Estimates, from a fitted model

# ML-estimated atomic volume [Å³]; ML-estimated fusion temperature [K]; ML-estimated highest phonon frequency [wavenumbers]
AgTe₂Br: 30.1, 650, 168
Te₃MoAs₂O₂F₁₂: 17.54, 490, 966
Sn₂Sr₃As₄: 29.0, 1400, 218
SbTe3: 32.6, 730, 166
AgCdAs: 20.9, 980, 173
CoGe₄Ni₃O₂₁Pr₆: 12.24, 1900, 766
ZnAs2H6C4Br2: 15.77, 510, 2886
Cs5Cr8Rb6AsO32: 19.08, 950, 1018